Machine-learning estimates, not calculations

estimated HSE06 run on wurtzite ZnO [P63mc, no. 186], Ga–N complex (Ga_{Zn}–N_{i}) (remark: shallow levels aren't counted) finished: transition level above valence band (+2/+1) = 0.38 eV
surrogate HSE06 run on α-Al2O3 [R-3c, no. 167], Fe–Se complex (Fe_{Al}–Se_{O}) (remark: shallow levels aren't counted) finished: transition level above valence band (+1/0) = 2.21 eV
ML-estimated HSE06 run on alpha-GaN, Cd–Hf complex (Cd_{Ga}–Hf_{Ga}) (remark: shallow levels aren't counted) finished: transition level above valence band (+1/0) = 0.07 eV
ML-estimated HSE06 run on ceria (CeO2), Sc–Ti complex (Sc_{Ce}–Ti_{Ce}) (remark: shallow levels aren't counted) finished: transition level above valence band (+2/+1) = 0.65 eV
surrogate HSE06 run on diamond cubic Si [Fd-3m, no. 227], Bi–Mn complex (Bi_{Si}–Mn_{i}) (remark: shallow levels aren't counted) finished: transition level above valence band (+2/+1) = 0.63 eV
ML-estimated HSE06 run on alpha-quartz SiO2, vacancy–K complex (Vac_{O}–K_{i}) (remark: shallow levels aren't counted) finished: transition level above valence band (0/-1) = 6.39 eV
ML-estimated HSE06 run on monoclinic ZrO2 [P21/c, no. 14], P–Be complex (P_{Zr}–Be_{i}) (remark: shallow levels aren't counted) finished: transition level above valence band (+3/+1) = 3.43 eV
ML-estimated HSE06 run on 4H-SiC, Cl–Se complex (Cl_{C}–Se_{Si}) (remark: shallow levels aren't counted) finished: transition level above valence band (+2/+1) = 1.93 eV
surrogate HSE06 run on cubic GaP, C–Y complex (C_{Ga}–Y_{Ga}) (remark: shallow levels aren't counted) finished: transition level above valence band (0/-1) = 1.63 eV
ML-HSE06 run on beta-Si3N4 [P63/m, no. 176], Ge–P complex (Ge_{Si}–P_{Si}) (remark: shallow levels aren't counted) finished: transition level above valence band (-1/-3) = 4.99 eV
ML-estimated HSE06 run on sinoite (Si2N2O), Se–W complex (Se_{O}–W_{Si}) (remark: shallow levels aren't counted) finished: transition level above valence band (-1/-2) = 5.77 eV
surrogate HSE06 run on α-quartz GeO2 [P3121, no. 152], Mg–Na complex (Mg_{Ge}–Na_{Ge}) (remark: shallow levels aren't counted) finished: transition level above valence band (-2/-3) = 3.83 eV
ML-predicted HSE06 run on monoclinic HfO2 [P21/c], Ca on Hf's site next to Mo on Hf's site (remark: shallow levels aren't counted) finished: transition level above valence band (-2/-3) = 5.07 eV
ML-estimated HSE06 run on beta-Ga2O3 [C2/m, no. 12], K–Sn complex (K_{Ga}–Sn_{Ga}) (remark: shallow levels aren't counted) finished: transition level above valence band (+2/+1) = 0.41 eV
ML-HSE06 run on tetragonal rutile SnO2, Re on Sn's site next to Sb on Sn's site (remark: shallow levels aren't counted) finished: transition level above valence band (+2/+1) = 2.82 eV
ML-predicted HSE06 run on cubic Y2O3 [Ia-3], Lu on Y's site next to interstitial N (remark: shallow levels aren't counted) finished: transition level above valence band (+1/0) = 2.4 eV
ML-predicted HSE06 run on 2H-AlN, vacancy–Li complex (Vac_{N}–Li_{i}) (remark: shallow levels aren't counted) finished: transition level above valence band (+1/0) = 3.55 eV
estimated HSE06 run on zinc-blende GaAs [F-43m, no. 216], W–vacancy complex (W_{Ga}–Vac_{As}) (remark: shallow levels aren't counted) finished: transition level above valence band (+2/+1) = 0.51 eV
ML-estimated HSE06 run on h-BN [P63/mmc, no. 194], Cl–vacancy complex (Cl_{N}–Vac_{N}) (remark: shallow levels aren't counted) finished: transition level above valence band (+3/+2) = 0.98 eV
ML-HSE06 run on tetragonal TiSrO3 [I4/mcm, no. 140], Cd–Fe complex (Cd_{Sr}–Fe_{Ti}) (remark: shallow levels aren't counted) finished: transition level above valence band (+3/+2) = 0.35 eV
estimated HSE06 run on zinc-blende ZnS, Br–Mo complex (Br_{S}–Mo_{Zn}) (remark: shallow levels aren't counted) finished: transition level above valence band (+1/0) = 2.55 eV
estimated HSE06 run on bixbyite In2O3 [Ia-3], As on In's site next to S on O's site (remark: shallow levels aren't counted) finished: transition level above valence band (+4/+2) = 0.97 eV
ML-predicted HSE06 run on cubic C [Fd-3m, no. 227], Ge–Sb complex (Ge_{C}–Sb_{C}) (remark: shallow levels aren't counted) finished: transition level above valence band (+2/+1) = 0.11 eV
ML-predicted HSE06 run on rhombohedral AlLaO3, N–W complex (N_{O}–W_{La}) (remark: shallow levels aren't counted) finished: transition level above valence band (+2/+1) = 2.82 eV
ML-HSE06 run on fluorite CaF2, B–Cu complex (B_{Ca}–Cu_{i}) (remark: shallow levels aren't counted) finished: transition level above valence band (-2/-3) = 9.37 eV
ML-HSE06 run on monoclinic ZrHfO4 [Pc, no. 7], Ca–Na complex (Ca_{Zr}–Na_{Hf}), alloy with ordered site occupancy (remark: shallow levels aren't counted) finished: transition level above valence band (0/-1) = 1.03 eV
surrogate HSE06 run on 2H-WS2 [P63/mmc, no. 194], C–Mg complex (C_{S}–Mg_{W}) (remark: shallow levels aren't counted) finished: transition level above valence band (0/-1) = 0.64 eV